Machine-learning estimates, not calculations

Al2O3 [C2/m], Li hopping via vacancies, θ-phase, on Al's site, paired with a vacancy of Al, charge -5 by ML-estimated r2SCAN -> energy barrier for diffusion (excluding formation) 2.22 eV
beta-Ga2O3, La on Ga's site next to a vacancy of O by ML-estimated HSE06 -> fixed-charge binding energy for La_Ga(0) + v_O(0) → La_Ga–v_O(0) 0.28 eV
diamond-cubic Ge [Fd-3m], one N atom in an interstitial position paired with Sn at a site normally held by Ge at nearest-neighbour distance by ML-predicted HSE06 (remark: shallow levels aren't counted) -> +1/0 ionization level above the VBM 0.29 eV
Cu2O [Pn-3m], Cu vacancy beside a Zr atom occupying a Cu site by estimated HSE06 -> Fermi-level-dependent binding energy at the valence band's top 0.65 eV
zinc-blende GaP, complex of Mg in place of one Ga atom and a missing Ga atom by surrogate HSE06 (remark: shallow levels aren't counted) -> transition level for -2/-3 relative to the VBM 1.18 eV
alpha-quartz SiO2 [P3221], one Sn atom in place of a host Si atom and the Te_O substitutional defect on neighbouring sites by ML-predicted HSE06 -> binding energy at E_F = the conduction band's bottom 0.96 eV
Hf0.5Zr0.5O2 in hafnia's polar orthorhombic form, with Hf and Zr in alternate (001) planes, nearest-neighbor pair of substitutional antimony on the hafnium sublattice and fluorine replacing an oxygen atom by ML-predicted HSE06 (remark: shallow levels aren't counted) -> location of ε(0/-2) above the valence band edge 5.08 eV
zinc-blende AlAs, 1NN complex of a single As vacancy with one P atom in place of a host Al atom by ML-HSE06 (remark: shallow levels aren't counted) -> ε(+3/+2) − E_V 0.17 eV
4H-SiC, nearest-neighbor pair of Te on the Si site and an In atom occupying a Si site by estimated HSE06 (remark: shallow levels aren't counted) -> ε(+1/0) − E_V 2.64 eV
C [Fd-3m], complex of tin in place of one carbon atom and an oxygen atom at an interstitial site by surrogate HSE06 (remark: shallow levels aren't counted) -> ε(0/-2) above the valence band maximum 3.8 eV
tetragonal SrTiO3, Al on Ti's site next to Mn on Sr's site by ML-HSE06 (remark: shallow levels aren't counted) -> +3/+2 ionization level above the VBM 0.31 eV
wurtzite AlN, C on N's site next to Mn on Al's site by estimated HSE06 (remark: shallow levels aren't counted) -> (+5/+1) level measured from the valence band maximum 0.09 eV
m-HfO2, Lu on Hf's site next to Sn on Hf's site by ML-HSE06 (remark: shallow levels aren't counted) -> energy of the +1/0 transition above the valence band top 0.24 eV
zinc-blende InP [F-43m], first-neighbour pair formed by Sn at a site normally held by In and Ga at a site normally held by P by ML-HSE06 -> binding energy of the neutral pair 1.31 eV
La2O3, interstitial P atom in charge state +3, hexagonal by surrogate r2SCAN -> hopping barrier for long-range diffusion 1.68 eV
SiGe [F-43m], migration of interstitial Mg, ordered zinc-blende, charge 0 by surrogate HSE06 -> rate-limiting migration barrier 1.37 eV